Neither calculated nor measured, every value below is a machine-learned model's estimate of what the named method would find. Some random noise has been added.

Entry for Fe substituting for Ce next to Ga occupying one Ce site in fluorite CeO2: ML-HSE06 binding energy (separated minus paired, all defects neutral) = about 1.2 eV.
For Ag at an interstitial site next to the Mg_Ga substitutional defect in InGaAs2, the neutral-pair binding energy (positive when the pair is more stable than its separate neutral parts) at the ML-HSE06 level of theory is about 1.0 eV.
ML-r2SCAN+rVV10 puts the separation energy per unit area (after relaxation, impurity kept on the side that minimizes the energy) for Ta-ended ε-Fe2N-type Ta2N(10-11) coated with Sb(0001), with 8.5e14 atoms/cm² of B at the boundary (remark: this method has passed no lab check, and failed one on pairs that react) at 1.51 J/m².
At the ML-HSE06 level, the neutral binding energy (referenced to the two isolated neutral defects, positive if pairing is favoured) for a single Re atom replacing Ga directly beside the Ca_Ga substitutional defect in β-Ga2O3 is 1.33 eV.
For the first-neighbour pair formed by the Pt-on-Si substitution and Bi at a site normally held by Si in SiGe, ordered as zinc blende (the real alloy is random), the pairing energy (isolated neutral defects minus neutral pair, positive if bound) at the ML-HSE06 level of theory is 1.1 eV.
The dopant segregation energy (best interface site relative to the semiconductor interior, negative if the interface is preferred) obtained with ML-r2SCAN for Te at a site normally held by Si at the junction of NbCr2 (relaxed from COD 1524739) and Si(001) (remark: an idealized interface) is -2.3 eV.
For the dopant segregation energy for one B atom in place of a host Ge atom at the interface between alpha-FeSi2 and Ge(001) (remark: an idealized interface), the ML-r2SCAN value is -1.62 eV.
The ML-r2SCAN functional places the best-site segregation energy (interface minus semiconductor interior) for an extra Ru atom between lattice sites at the Si(001) face beneath a layer of amorphous Y0.6B0.4O1.5 (remark: an idealized interface; a learned potential made the glass) at -0.3 eV.
ML-r2SCAN minimum segregation energy (interface minus semiconductor interior, at the most favourable site) for a single S interstitial at the Si(001) face beneath a layer of ScPd3 (remark: an idealized interface): -2.3 eV.
Question: For the nearest-neighbour pair of a single Ni interstitial and a substitutional Ta atom in Ge (remark: all defects neutral), what is the binding energy in ML-HSE06? Answer: about 2.2 eV.
The ML-HSE06 functional places the interstitial binding energy (relative to the existing neutral cluster and a distant neutral interstitial, positive if bound) for a single C3V defect in germanium after capturing the B_i defect at 3.8 eV.
In the ML-r2SCAN description of an interstitial F atom placed at the Mg (hcp)-on-Si(110) interface (remark: an idealized interface), the bulk-to-interface segregation energy is about -3.65 eV.
The short answer is that the ML-HSE06 sequential binding energy (energy with which the preformed neutral cluster holds one further neutral interstitial) for interstitial S held at a single CV defect in Si (Fd-3m) is 5.4 eV.
The ML-r2SCAN value of the interfacial segregation energy (energy at the preferred interface site, taking the semiconductor interior as zero) for an interstitial Na atom in the interfacial region of Zr5Ge3 (Mn5Si3 type)/Si(001) (remark: an idealized interface) is about -2.5 eV.
For the 1NN complex of N on the Ge sublattice with Zr substituting for Ge in SiGe (F-43m) (remark: all defects neutral), the pairwise binding energy expected from ML-HSE06 is 2.4 eV.
